To the reader: each result here is what a machine-learned model estimates the named functional would give, not a calculation or measurement. Some random noise has been added.

ML-predicted r2SCAN+rVV10 predicts the relaxed work of separation (cost per unit area of detaching the film, with the impurity on the more favourable face) for Sb(0001) in contact with tugarinovite-structured MoO2(010) across an interface containing 1.1e15 atoms/cm² of silicon (remark: this method has passed no lab check, and failed one on pairs that react) to be 0.7 J m-2.
Q: What is the ML-predicted r2SCAN+rVV10 work of separation after relaxation for Ru(0001) on SiO2(101) (α-cristobalite type) with fluorine at 3/4 monolayer coverage between them (remark: this method failed a lab check: a work of adhesion's change between two substrates)? A: 0.61 J m-2.
With the ML-predicted hybrid DFT (HSE06) functional, the association energy for neutral defects (energy cost of separating the pair) for a Li–Mn defect pair (Li_Ge–Mn_Ge) in zinc-blende Si₀.₅Ge₀.₅ (ordered alloy) works out to 0.89 eV.
For reference, the ML-predicted DFT (r2SCAN) relaxed work of separation (cost per unit area of detaching the film, with the impurity on the more favourable face) for a film of Sn(100) on antifluorite-structured Li2O(111) with boron at 3.4 atoms per nm² at the interface (remark: not checked against measurements) is 0.65 J m-2.
Within ML-predicted DFT (r2SCAN), the segregation energy (dopant energy at the best interface site minus that inside the semiconductor) for an interface between a-HfO1.22N0.52 and SiGe(100) containing arsenic on the Si sublattice (remark: an idealized interface; a learned potential made the glass) comes to about -0.53 eV.
If you need the binding energy for neutral pair from neutral constituents (isolated defects minus complex) for the Ba(Zn)-Nb(i) complex in cubic ZnSe, ML-predicted hybrid DFT (HSE06) gives 1.1 eV.
For the work of separation after relaxation for an interface holding oxygen at a coverage of 2.50 ML between Bi(0001) and Mo-terminated cubic perovskite-structured SrMoO3(001) (remark: this method has passed no lab check, and failed one on pairs that react), the ML-predicted r2SCAN+rVV10 value is 1.1 J m-2.
For a Ta atom occupying a W lattice site paired with an interstitial Pd atom in 2H-tungsten(IV) selenide (P63/mmc), ML-predicted hybrid DFT (HSE06) gives the binding energy (positive if they attract) (between neutral defects) as 1.57 eV.
Within ML-predicted hybrid DFT (HSE06), the pair binding energy (energy cost of separating the pair) for neutral pair from neutral constituents for interstitial Li next to interstitial Na in zinc-blende AlAs (F-43m) comes to 0.92 eV.
Our ML-predicted r2SCAN+rVV10 estimate of the relaxed work of separation (cost per unit area of detaching the film, with the impurity on the more favourable face) for Re(0001) in contact with wolframite-structured MgWO4(-111) across an interface containing sulfur at an areal density of 4.5 nm^-2 (remark: this method failed a lab check: a work of adhesion's change between two substrates) is 0.4 J m-2.
This section concerns one sodium atom in an interstitial position at an interface site in the Ta3Sn/Si(111) stack (remark: an idealized interface), whose segregation energy (best interface site versus semiconductor bulk, negative values favour pile-up) in ML-predicted DFT (r2SCAN) is -1.39 eV.
The ML-predicted DFT (r2SCAN) result for the relaxed adhesion energy (work per area to split the interface, minimized over which surface keeps the impurity) of an interface holding 3.0e14 atoms/cm² of chromium between Pt3Sn(111) and rutile-structured MgF2(101) (remark: not checked against measurements) is 0.3 J m-2.
ML-predicted hybrid DFT (HSE06) predicts the association energy (neutral defects, positive = bound) for P on O's site next to Sn on Sc's site in cubic Sc2O3 (Ia-3) to be 3.2 eV.
We consider fluorite-structured CaF2(111) coated with Os(0001), with 10.1 atoms/nm² of silicon at the boundary (remark: not checked against measurements), for which the ML-predicted DFT (r2SCAN) work of adhesion (energy per area to part the interface into relaxed surfaces, leaving the impurity where the energy is lower) is about 0.46 J m-2.
For Al on Ge's site next to O on Ge's site in diamond-cubic Ge (Fd-3m), the binding energy (positive means attraction) for neutral defects at the ML-predicted hybrid DFT (HSE06) level of theory is 1.88 eV.
